Estimates from a network trained on simulations (not calculations):

With ML-r2SCAN+U+rVV10, we obtain for FrCsTl$_{4}$W$_{2}$Cl$_{16}$ (P2/m, monoclinic) a m$_{h}$* of 2.46 m₀.